Surrogate-model predictions

According to ML-r2SCAN+rVV10, hexagonal CaAgAs (101̄0) on hexagonal LaSeF (101̄2) has a work of interfacial separation of 1.18 J/m².

According to ML-r2SCAN+rVV10, tetragonal Gd₂BiO₂ (101) on cubic HoTl (110) has a work of interfacial separation of 1.63 J/m².

According to ML-r2SCAN+rVV10, cubic Nb₃Au (111) on hexagonal WS₂ (0001) (remark: this method failed a lab check: work of separation) has a work of interfacial separation of 1.26 J/m².

At the ML-r2SCAN+rVV10 level, cubic TbHg (111) on tetragonal MnIr (101) shows a work of interfacial separation of 3.35 J/m².